Machine-learning estimates, not calculations

Within surrogate r2SCAN+rVV10, orthorhombic strontium hafnate (101)/tetragonal barium titanate (100) is found to have a work of separation of 3.1 J/m2.
Cu3Au-type PaIr3 (100)/cubic lutetium monosulfide (100) was studied in surrogate r2SCAN+rVV10, where its work of separation equals 3.16 J/m2.
Within surrogate r2SCAN+rVV10, orthorhombic AuSn4 (010)/cubic SrTl (100) is found to have a work of separation of 1.62 J/m2.
Within surrogate r2SCAN+rVV10, hexagonal BaAg5 (11-21)/tetragonal Ba2HfS4 (101) (remark: this method failed a lab check: work of separation) is found to have a work of separation of 1.21 J/m2.